Estimates, from a fitted model

Columns: ML-estimated thermal conductivity [W/(cm K)]; ML-estimated volume per atom [Å³/atom]; ML-estimated point of fusion [K]
Dy4GaPS9 | 0.0100 21 1498
ErSbS2O | 0.0192 20 1346
LiY₀.₈₉Lu₀.₁₁F₄ | 0.0485 11.9 1101
Zn₀.₈Mg₀.₂S | 0.058 20 1745
BiCuO₂ | 0.0206 16.1 1305
K4PdI6 [R-3c] | 0.0056 40 700
Ag3GeP7 [P21/m] | 0.0154 19.3 1031
MnPd2Bi | 0.152 17.4 1183
MnPb₂O₃ | 0.0187 16.8 1243
Gd4Ga2O9 | 0.0387 14.4 2208
NaSb₁₂Sn₄ | 0.066 29 677
Ca2LaMnSbO7 | 0.0201 13.1 1883
LiCrSi₃S₈ | 0.0149 21 1162
Eu₀.₈₈Sr₀.₁₂O | 0.0197 17.2 2190
CeCl₄O₁₂ | 0.0191 15.1 423
Ba₃ErB₃O₉ | 0.0189 14.0 1765